Properties predicted by machine learning:

Compound & Space group & Theory & Predicted band gap [eV] \\
\hline
ordered CdSe$_{0.8}$S$_{0.2}$ & I-4m2 & ML-HSE06+D3 & 1.66 \\
H$_{7}$C$_{7}$N$_{3}$O$_{6}$ & I4$_{1}$/amd & ML-GW (G0W0@r2SCAN) & 5.48 \\